Surrogate-model predictions for real and hypothetical materials (not calculations)

1. niobium (Nb), Sn at infinite dilution: ML-r2SCAN enthalpy of solution from the pure element -0.8 eV
2. InAsP (81.25% P)/Al0.875Ga0.125As0.0625Sb0.9375 heterojunction on a (110) InP substrate: ML-HSE06 + SOC (remark: this method failed a lab check) E_v(InAs0.1875P0.8125) - E_v(Al0.875Ga0.125As0.0625Sb0.9375) -0.8 eV
3. Cr(110)/SrO-terminated SrTiO3(001): ML-r2SCAN+rVV10 with HSE06 band edges Schottky barrier height for electrons 0.3 eV
4. film of cubic NiAl(110) on tetragonal Ba2ZrO4(001): ML-r2SCAN+rVV10 (remark: this method failed a lab check) work of separation 1.0 J m⁻²
5. Sr2Ge2S5 (P21/c), (010) surface: ML-RPBE E_ads(H) from RPBE 0.8 eV
6. film of cubic ScPtSb(100) on orthorhombic TlF(100): ML-r2SCAN+rVV10 (remark: this method failed a lab check) work of separation 0.6 J m⁻²
7. R-3m YOF(0001) on P63mc CdSe(10-10): ML-r2SCAN+rVV10 with HSE06 band edges E_v(YOF) - E_v(CdSe) -1.8 eV
8. Fe1 V1 (Cmcm), V–Fe antisite pair, charge: 0: ML-r2SCAN close anti-site pair energy 0.3 eV
9. BiOBr monolayer/Cu(110): ML-r2SCAN+rVV10 W_ad (unrelaxed) 0.5 J m⁻²
10. amorphous Si16.5P10.1Zr5.1O68.4: ML-r2SCAN+rVV10 (remark: a learned potential made the glass) Young's modulus (Y) 63 GPa
11. cubic SrO(100)/mullite-type Bi2Al4O9(010) heterojunction: ML-r2SCAN+rVV10 with HSE06 band edges E_v(SrO) - E_v(Bi2Al4O9) 0.9 eV
12. BaCd4S5 (P-4m2): ML-r2SCAN+rVV10 hole effective mass 1.1 m_0
13. (101) As1 Pt5 Zn1 surface (P4/mmm): ML-r2SCAN WF 4.9 eV
14. amorphous Si17.2La11.7Sc7.7O63.4: ML-HSE06 (remark: a learned potential made the glass) estimated gap with tail states 5.7 eV
15. (10-12) Mg1 Mn1 O8 Se2 surface (P-3m1), from the bulk band edges: ML-r2SCAN+U ionization potential (IP) 8.1 eV
16. t-HfO2(101)/tetragonal NiF2(100) heterojunction: ML-r2SCAN+rVV10 with HSE06 band edges E_v(HfO2) - E_v(NiF2) 0.2 eV
17. (201) Cu2 In1 Pd5 surface (Pbam): ML-RPBE E_ads(H) from RPBE -0.4 eV
18. fcc Cu(111)/monoclinic ZnSiO3(010): ML-r2SCAN+rVV10 with HSE06 band edges (remark: this method failed a lab check) Schottky barrier height for electrons 2.0 eV
19. amorphous germanium-antimony-selenium-sulfur (38 at.% Ge, 20 at.% Sb, 16 at.% Se and 26 at.% S): ML-r2SCAN+D3 (remark: a learned potential made the glass) E_form -0.1 eV per atom
20. Y2O2(O2) (C2/m): ML-r2SCAN electron effective mass m* 1.4 m_0
21. gallium tantalate (GaTaO4) (C2/c): ML-r2SCAN compression modulus 165 GPa
22. Ga2 Mn1 O6 Ti1 (R3): ML-r2SCAN+U electron effective mass m* 5 m_0
23. α-In2Se3 monolayer (tetrahedral In down)/Sc(0001): ML-r2SCAN+rVV10 W_ad (unrelaxed) 6.2 J m⁻²
24. Cu1 Fe2 (P-3m1): ML-r2SCAN+rVV10 estimated band gap E_g 0.0 eV
25. (100) Ba2 N8 Si5 surface (Pmn2_1): ML-r2SCAN surface energy 1.8 J m⁻²
26. Au1 C1 Hf2 Si1 (P2_1/m): ML-r2SCAN formation energy -0.7 eV per atom
27. monolayer TiS3 on Ni(111): ML-r2SCAN+rVV10 W_ad (unrelaxed) 2.3 J m⁻²
28. H-doped W at 650 K: ML-r2SCAN GB segregation free energy -1.4 eV
29. O8 Sr2 Zr3 (Cmm2): ML-HSE06 static dielectric constant κ 21
30. Al1 Cr1 Mn2 (P4/mmm): ML-r2SCAN plasma frequency 4.2 eV
31. Ga2 Ir6 Sc1 Si3 (I4/mmm), Ir–Si antisite pair, charge: 0: ML-r2SCAN close anti-site pair energy 2.7 eV
32. amorphous Al14Y9Nb7.5Hf5.4O64.1: ML-r2SCAN with HSE06's shift (remark: a learned potential made the glass; this method failed a lab check) estimated Tauc optical gap 4.5 eV